# Output of a DFT surrogate for materials that may not exist

formula, space group, theory, elastic shear modulus [GPa]
CuAl2PN4, I-42m, ML-r2SCAN+rVV10, 124
Ca3TmMn3Fe2B14, Pnnm, ML-r2SCAN, 156